Estimated by a model fitted to DFT

Calculations on N substituting for O next to a P_Hf substitution in Hf0.5Zr0.5O2 in hafnia's polar orthorhombic form, with Hf and Zr in alternate (001) planes with ML-HSE06 (remark: shallow levels aren't counted) yield a distance of the +2/0 level below the conduction band of 3.64 eV.
Calculations on interstitial N beside a Fe atom at an interstitial site in monoclinic HfO2 with ML-predicted HSE06 (remark: shallow levels aren't counted) yield a charge transition level (+4/+3) below the conduction band minimum of 4.38 eV.
Calculations on the Ga_N-Sn_Al pair in wurtzite AlN with ML-HSE06 (remark: shallow levels aren't counted) yield a transition level below conduction band (+1/0) of 2.82 eV.
Calculations on N on Si's site next to interstitial Mn in 4H-SiC with ML-estimated HSE06 (remark: shallow levels aren't counted) yield a +1/0 level below the conduction band minimum of 1.36 eV.